Estimates, from a fitted model

# ML-estimated volume per atom [Å³ per atom]; ML-estimated Young's modulus [GPa]; ML-estimated formation enthalpy [eV/atom]
Mn2Fe7Mo3H2O16 = 10.71 123 -1.7
Cu3H2Si2I2N3 = 16.67 60 -0.44
KLiCuSi4O10 = 13.00 76 -2.7
MgIn7Ni3BS16 = 20.7 67 -0.73
K3Zn4As3H12O19 = 11.71 44.2 -1.5
AlTe4O8 = 14.28 88 -1.5
Y2Mg8Co = 23.5 62 -0.12
Ba3Hf2TiO9 = 13.93 260 -3.6
Sr2AlInO5 = 14.16 142 -2.9
Sr1.6Ca0.4NI = 26.0 72 -1.4
Mo5As1.95Pd1.05 = 15.21 228 -0.20
P42mc BaSn2As2 = 29.5 65 -0.64
Si2RuSe2 = 18.09 155 -0.48
P-1 Na2Te2O7 = 12.92 91 -1.4
Mn3SI3Br = 31.1 25.6 -0.9
Sr3Si2P4 = 24.8 82 -1.0
Na3AlN2 = 13.73 91 -0.61
YbSbCu2 = 18.20 95 -0.53
Er2CuBi4O10 = 14.69 106 -2.0
C2/m Bi5Br8 = 34.2 19.5 -0.62
NiCu2H4S2O8 = 10.29 55 -1.1
CO3 = 14.00 14.3 -0.30
O2F3 = 14.14 10.8 -0.08
LiPrSi3C2 = 14.30 178 -0.35
TbFeTiO5 = 11.96 193 -3.0
KAgS = 24.4 41.0 -0.79
Ba2ZnAsH7O9 = 11.28 51 -1.7
Zr3AlBiC = 19.06 180 -0.77
C2/c SnCl4 = 31.6 11.9 -1.1
Sr9YC6N15 = 16.34 67 -1.0
Mg2SrH16Br6O8 = 13.48 29.9 -1.4
C4F6H6Na2O7S2 = 12.10 18.1 -1.4